Machine-learning estimates, not calculations

GeO2 in P3121, S migration by the interstitial mechanism, α-quartz, charge -2 / ML-predicted r2SCAN / migration barrier 0.49 eV
zinc-blende GaSb, gallium-vacancy-assisted migration of gallium-site tungsten, q = +1 / surrogate r2SCAN / migration barrier 1.9 eV
anatase TiO₂, titanium-vacancy-assisted migration of titanium-site arsenic, q = -3 / estimated r2SCAN / migration barrier 2.57 eV
In2O3 in Ia-3, Se migration by the vacancy mechanism, bixbyite, on O's site, paired with a vacancy of O, charge +2 / estimated r2SCAN / migration barrier 2.21 eV
monoclinic HfO₂, oxygen-vacancy-assisted migration of oxygen-site nitrogen, q = +1 / surrogate r2SCAN / migration barrier 2.27 eV
β-Ga₂O₃, gallium-vacancy-assisted migration of gallium-site carbon, q = -2 / surrogate r2SCAN / migration barrier 2.95 eV
BeO in P63mc, P migration by the vacancy mechanism, wurtzite, on O's site, paired with a vacancy of O, charge -1 / ML-estimated HSE06 / migration barrier 5.14 eV
Sc2O3 in Ia-3, Co migration by the interstitial mechanism, bixbyite, charge +2 / ML-predicted r2SCAN / migration barrier 1.3 eV
diamond-cubic C, migration of the manganese interstitial, q = +3 / surrogate HSE06 / migration barrier 2.44 eV
zinc-blende ZnSe, migration of the platinum interstitial, q = +2 / ML-predicted HSE06 / migration barrier 0.8 eV
tetragonal ZrO₂, migration of the silicon interstitial, q = -2 / surrogate r2SCAN / migration barrier 1.27 eV
zinc-blende InP, migration of the titanium interstitial, q = 0 / ML-estimated r2SCAN / migration barrier 1.22 eV
MgO in Fm-3m, Sb migration by the interstitial mechanism, rock-salt, charge +3 / ML-estimated HSE06 / migration barrier 2.26 eV
diamond-cubic Ge, germanium-vacancy-assisted migration of germanium-site copper, q = -1 / ML-predicted HSE06 / migration barrier 0.94 eV
zinc-blende GaP, migration of the manganese interstitial, q = 0 / ML-predicted r2SCAN / migration barrier 0.52 eV
rock-salt ZrN, zirconium-vacancy-assisted migration of zirconium-site indium / ML-predicted r2SCAN / migration barrier 3.89 eV
zinc-blende ZnTe, migration of the platinum interstitial, q = +2 / ML-estimated r2SCAN / migration barrier 0.77 eV
wurtzite GaN, gallium-vacancy-assisted migration of gallium-site strontium, q = -4 / ML-estimated HSE06 / migration barrier 2.59 eV
3C-SiC, silicon-vacancy-assisted migration of silicon-site cadmium, q = +2 / estimated r2SCAN / migration barrier 4.75 eV
fluorite-type CaF₂, migration of the barium interstitial, q = +2 / surrogate r2SCAN / migration barrier 2.57 eV
zinc-blende GaAs, arsenic-vacancy-assisted migration of arsenic-site chlorine, q = +1 / ML-predicted r2SCAN / migration barrier 2.56 eV
SiO2 in P3221, Ga migration by the interstitial mechanism, α-quartz, charge -1 / surrogate r2SCAN / migration barrier 0.82 eV
zinc-blende AlAs, aluminum-vacancy-assisted migration of aluminum-site antimony, q = -1 / ML-estimated r2SCAN / migration barrier 2.13 eV
θ-Al₂O₃, oxygen-vacancy-assisted migration of oxygen-site carbon, q = +2 / surrogate r2SCAN / migration barrier 2.53 eV